Rough figures, taken from calculations and perturbed at random

## CdTe [F-43m], Zr migration by the interstitial mechanism, zinc-blende, charge +2, unpaired electrons: 2
approximate r²SCAN results
remark: The search reached its limit of time before it had tried every likely hop, so a lower path is likelier than usual; If the spin changes on the way, to 0 unpaired electrons, the barrier in r2SCAN could be as low as 0.86 eV
3D migration barrier: 1.12 eV

## La2O3 [P-3m1], S migration by the vacancy mechanism, hexagonal, on O's site, paired with a vacancy of O, charge +2
approximate r²SCAN results
migration energy in the (0 0 1) plane: 1.71 eV

## Y2O3 (yttrium sesquioxide) [Ia-3, No. 206], Pt_i diffusion, bixbyite, neutral charge state
approximate r²SCAN results
3D migration barrier: 2.05 eV

## ZrO2 (zirconium(IV) oxide) [P21/c, No. 14], Ge_i diffusion, monoclinic, 4+ charge state
approximate HSE results
migration energy in the (1 0 0) plane: 2.97 eV

## C (carbon) [Fd-3m, No. 227], diffusion of C-site Bi via C vacancies, diamond-cubic, 1- charge state
approximate r²SCAN results
remark: r2SCAN's barrier changed by -0.99 eV from the smaller supercell to the larger, so it may not be converged in the cell's size
3D migration barrier: 10.26 eV

## TiC (titanium(IV) carbide) [Fm-3m, No. 225], diffusion of Ti-site W via Ti vacancies, rock-salt
approximate r²SCAN results
remark: The C atoms round a vacancy of Ti can bond to each other in many ways, of which a search meets only some
3D migration barrier: 6.48 eV

## ZnTe (zinc telluride) [F-43m, No. 216], In_i diffusion, zinc-blende, 1+ charge state
approximate HSE results
remark: The lowest form's or the saddle's largest moves, in the smaller cell and then in HSE06, add up to over 0.8 Å, so HSE06's value is less sure
3D migration barrier: 0.74 eV

## SiC (carborundum) [P63mc, No. 186], Ni_i diffusion, 4H, neutral charge state
approximate r²SCAN results
migration energy in the (0 0 1) plane: 1.88 eV

## BeO (beryllium monoxide) [P63mc, No. 186], B_i diffusion, wurtzite, 1- charge state
approximate HSE results
migration energy in the (0 0 1) plane: 0.75 eV

## HfSiO4 [I41/amd], P migration by the interstitial mechanism, zircon-type, charge +5
approximate r²SCAN results
remark: r2SCAN's barrier changed by -0.31 eV from the smaller supercell to the larger, so it may not be converged in the cell's size; In r2SCAN a form with the displaced host atom further from the guest, or the host further rearranged, lies up to 0.6 eV below the lowest compact form
barrier to migration in the [0 0 1] direction: 1.63 eV

## Al2O3 (aluminum(III) oxide) [C2/m, No. 12], P_i diffusion, θ-phase, 1- charge state
approximate r²SCAN results
remark: The lowest form's or the saddle's largest moves, in the smaller cell and then in HSE06, add up to over 0.8 Å, so HSE06's value is less sure
barrier to migration in the [0 1 0] direction: 0.75 eV

## ZrSiO4 [I41/amd], Sn migration by the interstitial mechanism, zircon-type, charge 0
approximate r²SCAN results
barrier to migration in the [0 0 1] direction: 0.41 eV